Sc<sub>3</sub>PdPt<sub>2</sub>Ga<sub>3</sub> [P-62m, No. 189] by ML-DFT (r2SCAN) => B<sub>0</sub> 131 GPa
TlInAsRh<sub>3</sub> [P-3m1, No. 164] by ML-r2SCAN+rVV10 => B<sub>0</sub> 122 GPa